Within ML-r²SCAN, a dilute Ge impurity in zirconium (P63/mmc, #194) is found to have a solution enthalpy referenced to the pure solute element of -1.07 eV.